{"compound": "CsMgICl2", "space_group": "#11", "method": "ML-r2SCAN+rVV10", "hole effective mass [m0]": 2.54}
{"compound": "Zn(0001) on Cu2O(111) (cuprite structure)", "method": "ML-r2SCAN+rVV10", "remark": "this method failed a lab check", "interfacial work of separation [J m-2]": 1.28}
{"compound": "Mo8WSe2S21O4", "space_group": "P-1", "method": "ML-r2SCAN and r2SCAN+rVV10", "high-frequency dielectric constant": 7.90}
{"compound": "Th5Ag6", "space_group": "Cmmm", "system": "(131) surface", "method": "ML-r2SCAN", "vacuum work function [eV]": 3.45}
{"compound": "TiW2Re(100) slab", "space_group": "#216", "method": "ML-r2SCAN", "vacuum work function [eV]": 3.79}
{"compound": "Rb5InNiW2Cl18", "space_group": "#12", "method": "ML-r2SCAN+U+rVV10", "hole effective mass [m0]": 7.2}
{"compound": "CaHfO3/PbZr0.75Hf0.25O3 heterojunction, pseudomorphic on PbSnO3(001)", "method": "an ML model of a dielectric-dependent hybrid + spin-orbit coupling", "remark": "this method failed a lab check", "CBO (PbZr0.75Hf0.25O3 − CaHfO3) [eV]": -2.11}
{"compound": "β-Al0.75In0.25GaO3/β-Al0.5In0.25Ga1.25O3 heterojunction, pseudomorphic on β-Al0.5In0.25Ga1.25O3(010)", "method": "an ML model of a dielectric-dependent hybrid + spin-orbit coupling", "remark": "this method failed a lab check", "CBO (β-Al0.5In0.25Ga1.25O3 − β-Al0.75In0.25GaO3) [eV]": -0.28}
{"compound": "cubic ScAl3(110)/cubic LaAlO3(110) stack", "method": "ML-r2SCAN+rVV10", "remark": "this method failed a lab check", "interfacial work of separation [J m-2]": 1.74}
{"compound": "Ba2YBiO6", "space_group": "#225", "method": "ML-r2SCAN", "remark": "without LO-TO splitting", "maximum zone-center phonon frequency (no LO-TO splitting) [cm⁻¹]": 719}
{"compound": "Ti4Ir5Ga", "space_group": "#150", "method": "ML-r2SCAN", "formation enthalpy [eV/atom]": -0.88}
{"compound": "a-Al0.1Ge0.17As0.16Te0.57", "method": "ML-HSE06", "remark": "a learned potential made the glass", "predicted bandgap without tail states [eV]": 1.41}
{"compound": "LuCuAl(110) slab", "space_group": "#74", "method": "ML-r2SCAN", "surface energy σ [J m-2]": 1.58}
{"compound": "Pa-3 MgSe2(100) on Pnma SnSe(100)", "method": "ML-r2SCAN+rVV10 with HSE06 band edges", "VBO (MgSe2 − SnSe) [eV]": -1.08}
{"compound": "PmOBr", "space_group": "#129", "system": "O on the Br site (OBr)", "method": "ML-HSE06", "remark": "further charges may be stable; 4f levels left out", "E(0/+) - E_VBM [eV]": 1.57}
{"compound": "BaGa2Ni3", "space_group": "#123", "method": "ML-r2SCAN", "shear modulus G [GPa]": 30.2}